Estimates, from a fitted model

For each compound: ML-estimated mean atomic volume [Å³/atom]; ML-estimated energy of formation [eV/atom]
RhThTl is 22.7 -0.67
NaUSi5O11F is 13.51 -3.2
SbSeTh is 26.9 -1.5
Cs3NpCl6 is 37.9 -2.3
AlSbU is 24.6 -0.46
FeH18N2O8P2U6 is 10.63 -1.3
AgCl10K3PbTh is 28.9 -1.9
CsUAlV2O10 is 16.39 -2.8
AmAs is 25.6 -1.5
LiMg2PoSn is 26.4 -0.54
Cd3O10U3 is 14.41 -2.7
O6SmTaTh is 13.61 -3.7
Np0.2Gd0.8Si2 is 18.73 -0.61
Cs6O55Sb12U6 is 16.77 -2.2
H2O17Sr2U2V4 is 13.81 -2.8
In2K4O14Si3U is 15.01 -2.7
Cs2P4S20U3 is 27.3 -1.0
O14Sm2Te4U is 15.32 -2.3
CoCr2O23U2 (No. 63) is 17.18 -1.5
Ge2Rh2ScTh is 18.46 -1.0
UCd3 is 23.1 -0.06
Si4UW is 16.06 -0.40
LuPu3Si7 is 18.38 -0.63
PuSi3 is 16.90 -0.48
Th8Ga4H11 is 15.59 -0.60
CoKO6U (No. 14) is 15.54 -2.3
NpAl is 21.6 -0.32
EuO4U2 is 15.36 -3.4
P2Rh2U is 15.76 -1.0
NiO2U (No. 62) is 12.60 -2.5
O6Sn2Th is 13.49 -2.7